crystal; symmetry; method; estimated Eg [eV]
Mo17FeSi36; P4/mmm; ML-HSE; 0.00
CsMn4AsTe3; Amm2, no. 38; ML-HSE; 2.10
AgMgF5; C2/c; ML-HSE; 2.60
Na2Te(PO)(PO2)4(OH)·2H2O; C2/m, no. 12; ML-HSE; 4.67